orthorhombic Ra$_{2}$CaBi$_{2}$ (Cmc2$_{1}$), point defect $\mathrm{La_{Ra}}$ by ML-r2SCAN+rVV10 with HSE06 band edges (remark: further charges may be stable) => transition level ε(+1/0) measured from the VBM 1.32 eV
triclinic C$_{12}$H$_{12}$Br$_{2}$LaN$_{2}$S$_{2}$ (P-1), point defect $\mathrm{Cl_{S}}$ by ML-HSE06 hybrid DFT (remark: further charges may be stable) => transition level ε(+1/0) measured from the VBM 1.58 eV